Task: estimate the ML-r2SCAN result for Ca3Ga3SbSi2O14 (space group P321).
Answer: distance to the next valence band 0.004 eV